Surrogate-model predictions

formula; method; remark; result
tetragonal NbTe4(110)/cubic ZnS(110); ML-estimated r²SCAN+rVV10; this method failed a lab check: work of separation; separation work 0.2 J/m²
hexagonal WC(11-20)/orthorhombic TiSi(110); ML-estimated r²SCAN+rVV10; -; separation work 3.9 J/m²
hexagonal ZrNi3(10-11)/cubic ScPt(110); ML-estimated r²SCAN+rVV10; -; separation work 3.5 J/m²
cubic ZnSe2(100)/tetragonal AgLaOS(001); ML-estimated r²SCAN+rVV10; -; separation work 0.8 J/m²
Ti(0001)/BaSO4(100) interface; ML-estimated r²SCAN+rVV10; this method failed a lab check: a work of adhesion's change between two substrates; ideal work of separation (W_sep) 1.1 J/m²
hexagonal Zr(10-11)/cubic TiRu(110); ML-estimated r²SCAN+rVV10; -; separation work 4.1 J/m²
P63mc ZnS(10-10) [4H polytype] on I41/amd CaCrO4(100); ML-estimated r²SCAN+rVV10; -; separation work 0.6 J/m²
L12 VIr3(100)/fluorite CaF2(110); ML-estimated r²SCAN+rVV10; this method failed a lab check: work of separation; separation work 1 J/m²
bcc Mo(110)/fcc Cu(111); ML-estimated r²SCAN+rVV10; -; separation work 4.1 J/m²
C40 NbGe2(10-11)/cubic LaRu2(111); ML-estimated r²SCAN+rVV10; -; separation work 3.1 J/m²
fcc Au(110)/hexagonal CaAgAs(10-10); ML-estimated r²SCAN+rVV10; this method failed a lab check: work of separation; separation work 2 J/m²
cubic Ba3SnO(110)/bcc Nb(110); ML-estimated r²SCAN+rVV10; -; separation work 1.2 J/m²
I-42m V3S(110) on Pnnm In4Te3(010); ML-estimated r²SCAN+rVV10; this method failed a lab check: work of separation; separation work 0.9 J/m²
Pm-3m TiIr3(100) on R-3m CaCN2(01-12); ML-estimated r²SCAN+rVV10; this method failed a lab check: work of separation; separation work 1.4 J/m²
Fm-3m Pb(111) on P6/mmm YbSi2(11-21); ML-estimated r²SCAN+rVV10; -; separation work 1.1 J/m²
Pnma PtSi(100) on Fm-3m LaS(100); ML-estimated r²SCAN+rVV10; -; separation work 2.1 J/m²
Ag(001)/MoN(0001) interface; ML-estimated r²SCAN+rVV10; this method has passed no lab check, and failed one on pairs that react; ideal work of separation (W_sep) 1.9 J/m²
R-3m SrZrN2(10-14) on C2/c Al2Ge2O7(110); ML-estimated r²SCAN+rVV10; -; separation work 1.5 J/m²
Fd-3m MgCu2(111) on Fm-3m Ag(111); ML-estimated r²SCAN+rVV10; -; separation work 2.6 J/m²
trigonal La2O2S(01-11)/tetragonal MgSiAs2(110); ML-estimated r²SCAN+rVV10; -; separation work 0.8 J/m²
hexagonal Ti(0001)/β-W(100); ML-estimated r²SCAN+rVV10; -; separation work 5.5 J/m²
orthorhombic HfGeTe4(010)/cubic GaP(110); ML-estimated r²SCAN+rVV10; -; separation work 0.4 J/m²
I-42d ZnSnP2(100) on P-3m1 MgBe2N2(10-11); ML-estimated r²SCAN+rVV10; -; separation work 0.4 J/m²
P63/mmc NiSb(10-10) on Fm-3m CoSi2(110); ML-estimated r²SCAN+rVV10; -; separation work 1.8 J/m²